Sc6As3Se2S (space group C2/m) / ML-r²SCAN / shear elastic modulus 61 GPa
monolayer WSe2 on CoSi2(111) / ML-r2SCAN+rVV10 / unrelaxed work of separation W_sep 0.38 J/m^2
Ti3Pd5 contact on AlGaN2(0001) / ML-r2SCAN with HSE06 band edges (remark: this method failed a lab check) / n-type Schottky barrier height 1.28 eV
Ti2Ta4VCr11 (space group P3m1) / ML-r²SCAN / bulk modulus 236 GPa